Please note that all values here are machine-learned estimates of the indicated method's results, not actual calculations or measurements. Some random noise has been added.

For reference, the estimated r2SCAN+rVV10 impurity-modified work of separation for the TiN(001)/fluorite-structured ThO2(110) junction incorporating S at an areal density of 8.3 nm^-2 (remark: this method failed a lab check: a work of adhesion's change between two substrates) is about 0.6 J m⁻².
At the estimated r2SCAN meta-GGA level, the separation energy per unit area (after relaxation, impurity kept on the side that minimizes the energy) for TaN-ended ε-Fe2N-structured Ta2N(11-21) coated with TiAl(101), with Ti impurities at 8.8e14 cm⁻² at the boundary (remark: not checked against measurements) is about 3.31 J m⁻².
For a film of Ni(111) on ZrO2(111) (baddeleyite type) with 1.0e15 S atoms per square centimetre at the interface (remark: this method failed a lab check: a work of adhesion's change between two substrates), estimated r2SCAN+rVV10 gives the relaxed separation work (lower of the values for leaving the impurity on the film or on the substrate) as about 0.40 J m⁻².
The estimated r2SCAN+rVV10 number for the film-substrate work of separation (including relaxation, with the impurity remaining on the surface where it is more stable) of Pt(001) deposited over C at an areal density of 7.2 nm^-2 on wurtzite-structured ZnO(10-10) (remark: this method failed a lab check: a work of adhesion's change between two substrates) is 1.8 J m⁻².
In the estimated r2SCAN+rVV10 description of CrB-structured TaB(111) coated with RuAl(110), with an amount of H equivalent to 0.31 ML at the boundary (remark: this method has passed no lab check, and failed one on pairs that react), the work of separation (relaxed, with the impurity staying on whichever surface gives the lower energy) is 3.67 J m⁻².
The estimated r2SCAN+rVV10 relaxed work of separation (cost per unit area of detaching the film, with the impurity on the more favourable face) for the TiN(001)/Ti-ended 312 MAX-structured Ti3AlC2(0001) interface with 9.2 Mg atoms per square nanometre (remark: this method has passed no lab check, and failed one on pairs that react) is about 1.63 J m⁻².
Result for the Nb(110)/anti-CdI2-structured Ta2C(0001) interface with 1.3e15 atoms/cm² of Cl (remark: not checked against measurements), estimated r2SCAN meta-GGA level, relaxed work of separation (cost per unit area of detaching the film, with the impurity on the more favourable face): 1.59 J m⁻².
Checked the estimated r2SCAN meta-GGA separation energy per unit area (after relaxation, impurity kept on the side that minimizes the energy) for W(110) in contact with rock salt-structured TiC(001) across an interface containing C at a dose of 1.3e15 cm^-2 (remark: not checked against measurements) and got 2.46 J m⁻².
Estimated r2SCAN+rVV10 predicts the relaxed adhesion energy (work per area to split the interface, minimized over which surface keeps the impurity) for X1 oxyorthosilicate-structured La2SiO5(100) covered first with an amount of Cl equivalent to 1.33 ML and then with Sb(0001) (remark: this method failed a lab check: a work of adhesion's change between two substrates) to be about 0.7 J m⁻².
Based on estimated r2SCAN meta-GGA, the relaxed interfacial work of separation for wurtzite-structured AlN(11-20) covered first with N at 2.8 atoms per nm² and then with Li(110) (remark: not checked against measurements) is estimated at 1.9 J m⁻².
For a film of Pd(111) on WC-ended ζ-Fe2N-structured W2C(110) with Cl impurities at 5.8e14 cm⁻² at the interface (remark: this method has passed no lab check, and failed one on pairs that react), the film-substrate work of separation (including relaxation, with the impurity remaining on the surface where it is more stable) at the estimated r2SCAN+rVV10 level of theory is 0.6 J m⁻².
Checked the estimated r2SCAN+rVV10 relaxed separation energy per unit area for the Ga(010)-on-ζ-Fe2N-structured W2C(111) interface carrying S at a dose of 6.8e14 cm^-2 (remark: this method has passed no lab check, and failed one on pairs that react) and got 1.2 J m⁻².
Our estimated r2SCAN+rVV10 estimate of the relaxed work of separation (impurity left on the energetically preferred surface) for a film of Nb(110) on Si-ended X1 oxyorthosilicate-structured La2SiO5(010) with an amount of C equivalent to 0.50 ML at the interface (remark: this method failed a lab check: a work of adhesion's change between two substrates) is 1.4 J m⁻².
Modelling the interface between Cu(111) and HfO2(111) (baddeleyite type) containing a sheet density of 1.2e15 H atoms per cm² (remark: this method failed a lab check: a work of adhesion's change between two substrates) with estimated r2SCAN+rVV10, one finds that the relaxed work of adhesion is 0.6 J m⁻².
For the separation energy per unit area (after relaxation, impurity kept on the side that minimizes the energy) of an interface holding 1.2e15 Cl atoms per square centimetre between RuAl(110) and rhombohedral perovskite-structured LaAlO3(10-14) (remark: not checked against measurements), estimated r2SCAN meta-GGA yields 0.8 J m⁻².
For Pd(111) on cubic perovskite-structured KTaO3(110) with F at 0.55 monolayer coverage between them (remark: not checked against measurements), the estimated r2SCAN meta-GGA relaxed work of separation (impurity left on the energetically preferred surface) is about 1.8 J m⁻².
At the estimated r2SCAN+rVV10 level, the impurity-modified work of separation for Ru(0001) deposited over an amount of S equivalent to 0.20 ML on Ti-ended tetragonal perovskite-structured PbTiO3(100) (remark: this method failed a lab check: a work of adhesion's change between two substrates) is 0.51 J m⁻².
